Predictions of a model fitted to DFT for possibly hypothetical materials (not first-principles results):

At the ML-r²SCAN and r²SCAN+rVV10 level, BaGaAlTe4 [P4/nbm] shows a high-frequency dielectric constant of 6.80.
At the ML-DFT-HSE06 level, Zn2PN3 [Cmc21] shows a high-frequency dielectric constant of 4.82.